Machine-learning estimates, not calculations

When the Zn-Ge pair (Zn_Si–Ge_Si) in 4H-SiC in P63mc, #186 is calculated with ML-predicted DFT-HSE06, the association energy (> 0 is attractive) for Ge_Si× + Zn_Si× -> (Ge_Si–Zn_Si)× is -0.05 eV.
When the Mg-K pair (Mg_Zr–K_Hf) in ordered Hf0.5Zr0.5O2 in Pc, #7 (an ordered alloy) is calculated with ML-predicted DFT-HSE06, the association energy (> 0 is attractive) for K_Hf× + Mg_Zr′′ -> (K_Hf–Mg_Zr)′′ is 1.16 eV.
When the C-C pair (C_O–C_In) in bixbyite In2O3 in Ia-3, #206 is calculated with ML-estimated DFT-HSE06, the association energy (> 0 is attractive) for neutral defects is 3.28 eV.
We ran ML-DFT-HSE06 on the Cl-B pair (Cl_i–B_Al) in wurtzite AlN in P63mc, #186 and found that its association energy (> 0 is attractive) for EF = Ev + Eg/2 is 1.33 eV.
When the Y-P pair (Y_Ga–P_N) in wurtzite GaN in P63mc, #186 is calculated with surrogate DFT-HSE06, the association energy (> 0 is attractive) for P_N• + Y_Ga× + 3 h⁺ -> (P_N–Y_Ga)•••• is 0.2 eV.
We ran surrogate DFT-HSE06 on S on O's site next to Si on La's site in hexagonal La2O3 in P-3m1 and found that its association energy (> 0 is attractive) for S_O× + Si_La′ -> (S_O–Si_La)′ is 1.05 eV.
When the Nb-In pair (Nb_Hf–In_Hf) in m-HfO2 is calculated with ML-estimated DFT-HSE06, the association energy (> 0 is attractive) for neutral defects is 3.52 eV.
When C on O's site next to interstitial Na in α-Al2O3 in R-3c is calculated with ML-predicted DFT-HSE06, the association energy (> 0 is attractive) for n-type limit, EF = Ec is 0.89 eV.